Surrogate-model predictions

cubic Mg3P2(100) with a tetragonal PaAs2(001) overlayer by estimated r²SCAN+rVV10 (remark: this method failed a lab check: work of separation) -> work of separation 0.98 J/m²
W(110) [Im-3m] with a cubic ErMg(111) overlayer by estimated r²SCAN+rVV10 -> work of separation 3.25 J/m²